Neural-network predictions for materials that may not exist

Calculations on the (0001) facet of Cd3 Nb2 O9 Sr1 [P6₃/mmc] with ML-r²SCAN yield an ionization potential of 5.5 eV.